Machine-learning estimates, not calculations

{"compound": "NiSb₂(010) on an Ag₂BaGeS₄(110) substrate", "method": "surrogate r2SCAN+rVV10", "remark": "this method failed a lab check: work of separation", "work of separation [J/m²]": 0.8}
{"compound": "Pr₂O₂S(0001) on a SrMg₂Sb₂(0001) substrate", "method": "surrogate r2SCAN+rVV10", "work of separation [J/m²]": 0.9}